Estimates, from a fitted model

# ML-estimated melting point [kelvin]
Rb3GdCl6: 1000
VCsS4: 840
CsDyCl4: 1000
CsBaF3 [Pm-3m]: 1300
P3Pb5O12F: 1300
Sc26Rh8In9: 1400
Fe7Si3: 1600
K3PrHCl7: 740
NbSc: 1900
YGePt: 1900
Rb3ScBr6: 950
Ga7Ir0.75Na2.25: 830
BeSiAs2: 1700
AsI5 [P21/c]: 380
Eu2AsI: 1600
Pt2As: 1300
TlSiBr5: 450
EuCdSiSe4 [Ama2]: 1200
Ca2ZnAs2: 1600
NiYb2: 910
OsCl4: 470
YbGe: 1500
K2Sr3Sn2: 1200
RbAu2: 1100
RbTcSe4: 870
Te3Pt4Pb [I4/mcm]: 1300
Dy4Bi3: 2000
Na4In3: 710
ZnCrPt [Pnma]: 1600
Ni2C3: 1400
RbCoPdBr3Cl2: 630